Formula  Symmetry  Functional  R at the reflectance dip [%]
NaCuZrTeS2  Cmcm  ML-r²SCAN+rVV10  27.9
Ba2Rh3InSc4  P-4m2  ML-DFT (r2SCAN)  43.2
In3PtSe2  #71  ML-r²SCAN+rVV10  36.0
LuNi2Ag6Ru2  #221  ML-DFT (r2SCAN)  51.7